Surrogate-model predictions

ML-hybrid DFT (HSE06) predicts that a defect pair of a Ge atom occupying a Zn lattice site and a missing Zn atom (Ge_Zn–V_Zn) in B4 zinc oxide has a binding energy E_b (positive if bound) for Ge_Zn⁺² + V_Zn⁰ -> (Ge_Zn–V_Zn)⁺² of 0.81 eV.
surrogate hybrid DFT (HSE06) gives a defect pair of a N atom occupying an O lattice site and an interstitial Li atom (N_O–Li_i) in monoclinic ordered Hf0.5Zr0.5O2 [No. 7] (chemically ordered alloy) a binding energy E_b (positive if bound) for N_O⁺¹ + Li_i⁺¹ -> (N_O–Li_i)⁺² of 0.06 eV.
ML-predicted hybrid DFT (HSE06) predicts that a defect pair of a Ge atom occupying a Si lattice site and an Y atom occupying a Si lattice site (Ge_Si–Y_Si) in hafnon (hafnium silicate) has a binding energy E_b (positive if bound) for neutral defects of 0.08 eV.
estimated hybrid DFT (HSE06) predicts that Fe on Ge's site next to a vacancy of Ge in alpha-quartz GeO2 [P3121] (remark: shallow levels aren't counted) has a (+1/0) thermodynamic transition level above the valence band edge of 1.31 eV.
ML-hybrid DFT (HSE06) gives migration of the As_O–V_O pair in wurtzite beryllium oxide (q=-1) a migration barrier of 5.56 eV.
estimated hybrid DFT (HSE06) predicts that a defect pair of In on a lattice site and an interstitial Be atom (In_Ge–Be_i) in diamond-cubic germanium [No. 227] (remark: shallow levels aren't counted) has a (+1/-1) thermodynamic transition level above the valence band edge of 0.69 eV.
ML-estimated hybrid DFT (HSE06) gives Na on Ga's site next to Sn on Ga's site in zinc-blende GaAs [F-43m] (remark: shallow levels aren't counted) a (0/-1) thermodynamic transition level above the valence band edge of 0.09 eV.
surrogate hybrid DFT (HSE06) predicts that a defect pair of an I atom occupying an O lattice site and an interstitial Cl atom (I_O–Cl_i) in cubic Cu2O (cuprous oxide) [No. 224] has a binding energy E_b (positive if bound) for I_O⁺¹ + Cl_i⁺¹ -> (I_O–Cl_i)⁺² of -0.17 eV.
ML-predicted hybrid DFT (HSE06) gives a defect pair of a Be atom occupying a Ti lattice site and a S atom occupying an O lattice site (Be_Ti–S_O) in anatase (titanium dioxide) (remark: shallow levels aren't counted) a (0/-2) thermodynamic transition level above the valence band edge of 2.58 eV.
ML-DFT (r2SCAN) gives interstitial He diffusion in fcc rhodium a migration barrier of 0.4 eV.
surrogate hybrid DFT (HSE06) predicts that a defect pair of an As atom occupying an O lattice site and a Ti atom occupying an Al lattice site (As_O–Ti_Al) in α-alumina has a binding energy E_b (positive if bound) for Fermi energy at the valence band edge of -1.6 eV.
surrogate hybrid DFT (HSE06) predicts that a defect pair of a Ba atom occupying a Hf lattice site and an O-on-Hf antisite (Ba_Hf–O_Hf) in monoclinic hafnium oxide [No. 14] (remark: shallow levels aren't counted) has a (+1/0) thermodynamic transition level above the valence band edge of 1.08 eV.